Properties predicted by machine learning

Calculations on Pb7V4O8F18 [P21/c] with ML-r2SCAN meta-GGA yield a static dielectric constant of 27.

With ML-r2SCAN meta-GGA, we obtain for monoclinic Ga4MgO7 [C2/c] a static dielectric constant of 9.

Calculations on tetragonal Al2Ba4NaB8O18F3 [P42nm] with ML-r2SCAN meta-GGA yield a static dielectric constant of 8.

Calculations on cubic SnIn4O4 [Pa-3] with ML-r2SCAN+rVV10 yield a static dielectric constant of 14.

With ML-r2SCAN meta-GGA, we obtain for BaLi2CaSc2Se6 [Cc] a static dielectric constant of 17.

With ML-r2SCAN meta-GGA, we obtain for orthorhombic GaZn2CsS4 [Pnma] a static dielectric constant of 9.

Calculations on orthorhombic La4N2S3 [Pnma] with ML-r2SCAN and r2SCAN+rVV10 yield a static dielectric constant of 20.

With ML-r2SCAN+rVV10 and HSE06, we obtain for BaCaHgSe3 [Cmcm] a static dielectric constant of 16.

With ML-r2SCAN meta-GGA, we obtain for triclinic Li3GaAl2O6 [P-1] a static dielectric constant of 10.

Calculations on triclinic Hf9Ca6HI2N15 [P-1] with ML-r2SCAN meta-GGA yield a static dielectric constant of 33.

With ML-r2SCAN meta-GGA, we obtain for Zn2MoO5 [C2/c] a static dielectric constant of 25.

Calculations on trigonal Sn2Al2S5 [P31m] with ML-r2SCAN and r2SCAN+rVV10 yield a static dielectric constant of 18.

With ML-r2SCAN+U, with PBEsol+U's ε∞, we obtain for monoclinic MnCa4O5 [C2/m] a static dielectric constant of 20.

Calculations on La3GaO6 [Cmc21] with ML-r2SCAN and HSE06 yield a static dielectric constant of 17.

Calculations on hexagonal HfAl2S5 [P63mc] with ML-r2SCAN and r2SCAN+rVV10 yield a static dielectric constant of 13.

Calculations on triclinic Ag4O7 [P-1] with ML-r2SCANh yield a static dielectric constant of 13.